# Output of a DFT surrogate for real and hypothetical materials (not first-principles results)

We ran ML-HSE06 on C13H13IBi2O2 [No. 4] and found that its predicted VBM–CBM gap is 3.39 eV.

When Ba3Ca4Bi4P2S [P3m1] is calculated with ML-HSE06, the predicted VBM–CBM gap is 0.00 eV.